Rough figures, taken from calculations and perturbed at random.

Estimated dopant energy in bulk Ge relative to bulk Si0.25Ge0.75 for substitutional Se on Ge or Si sites at the Ge/Si0.25Ge0.75(001) interface (incorporated dose: 1.59x10^14 at/cm2) (remark: the alloy is an ordered stand-in) (approximate r2SCAN): about -0.17 eV.
Checked the approximate r2SCAN binding energy of the complex for (Zr_In–V_O)[+2] from Zr_In[+1] + V_O[+1] (positive = bound) for a complex of a Zr-on-In substitution and a vacancy on the O sublattice (Zr_In–V_O) in bixbyite indium oxide and got -0.88 eV.
For migration of the vanadium interstitial in InGaAs2 (P-4m2, ordered zinc-blende, q = +2, unpaired electrons: 3), the three-dimensional diffusion barrier (upper limit) expected from approximate r2SCAN is about 1.1 eV.
Next is a complex of a Mg-on-Hf substitution and a Sn-on-Hf substitution (Mg_Hf–Sn_Hf) in m-hafnium oxide, where approximate HSE06 puts the metastable (-2/-1) CTL below the CBM at about 4.76 eV.
The table lists the approximate HSE06 binding energy of the complex for (B_Mg–V_Mg)[+1] from B_Mg[+1] + V_Mg[0] (positive = bound) for a complex of a B-on-Mg substitution and a vacancy on the Mg sublattice (B_Mg–V_Mg) in magnesium oxide as about 1.34 eV.
For the ZnSe1−xTex (x = 0.6875)/HgxCd1−xSe (x = 0.6875) heterojunction, pseudomorphic on GaSb(001), the valence band offset (ZnSe0.3125Te0.6875 relative to Hg0.6875Cd0.3125Se) at the approximate HSE06 with spin–orbit coupling level of theory is 0.16 eV.
Going by approximate r2SCAN, the minimum energy found with respect to the nearest pair for charge -2 and defect–defect distance 4.36 Å for a complex of an Al-on-Si substitution and an Al-on-Si substitution (Al_Si–Al_Si) in 3C-silicon carbide (F-43m) should be about -0.2 eV.
When Ga for Si in the film (site 7, with 7 Ti and 1 Si as neighbours) at a contact of amorphous Ti0.50Si0.50 on Si, sample 15 is treated with approximate r2SCAN (Ansatz, unrelaxed), the electron SBH shift is 0.09 eV.
The short answer is that the approximate HSE06 metastable (-3/-2) CTL below the CBM for Si on Hf's site next to Si on Hf's site in monoclinic HfO2 (P21/c) is about 0.62 eV.
Next is In on Hf's site in HfO2 (Pca21) (remark: some electrons of In_Hf(-3) may be the host's own; the host may rearrange around In_Hf(-3)), where approximate PBE0 puts the metastable (-3/-2) CTL above the VBM at 5.4 eV.
With approximate HSE06, the metastable (-3/-2) CTL below the CBM for Ge on Si's site next to O on N's site in beta-Si3N4 (P63/m) (remark: the host may rearrange around Ge_Si–O_N(-3); some electrons of Ge_Si–O_N(-3) may be the host's own) is 0.7 eV.
The short answer is that the approximate r2SCAN binding energy between a solute atom and a vacancy (positive if favourable) for vacancy-mediated Au diffusion on the Ir sublattice in iridium is 0.27 eV.
For reference, the approximate HSE06 metastable (+1/+2) CTL above the VBM for a complex of a B-on-Be substitution and a B-on-Be substitution (B_Be–B_Be) in wurtzite beryllium oxide is about 7.22 eV.
Going by approximate HSE06 with spin–orbit coupling, the valence band offset (Zn0.0625Mg0.9375S0.875Se0.125 relative to Hg0.25Zn0.75S0.125Se0.875) for the Zn0.0625Mg0.9375S0.875Se0.125/Hg0.25Zn0.75S0.125Se0.875 heterojunction, pseudomorphic on GaAs(001) should be -1.50 eV.
For migration of the Mo interstitial in alumina (R-3c, corundum, q = +3, unpaired electrons: 3) (remark: 1 of the search's elastic bands or relaxations gave no result, which could hide a lower path), approximate r2SCAN gives the three-dimensional diffusion barrier (upper limit) as 4.29 eV.
Next is a complex of a Ge-on-Ga substitution and a Ge-on-Ga substitution (Ge_Ga–Ge_Ga) in gallium nitride, where approximate HSE06 puts the binding energy of the complex for p-type limit, EF = Ev (positive = bound) at -0.61 eV.
